Cs2RbCuF6 (space group Fm-3m)
functional: ML-r2SCAN shifted to the HSE06 gap
long-wavelength refractive index: 1.566

ordered Cs0.5K0.5NbO4 (space group C2/m, monoclinic)
functional: ML-r2SCAN+rVV10 shifted to the HSE06 gap
long-wavelength refractive index: 1.71

BaLuGe4N7 (space group P63mc)
functional: ML-r2SCAN shifted to the HSE06 gap
long-wavelength refractive index: 2.27

Co7PbF16 (space group I422, tetragonal)
functional: ML-r2SCAN+U shifted to the HSE06 gap
long-wavelength refractive index: 1.62